Estimates, from a fitted model

In SnCl4 the ML-estimated total thermal conductivity is 1.59 W m⁻¹ K⁻¹ at room temperature.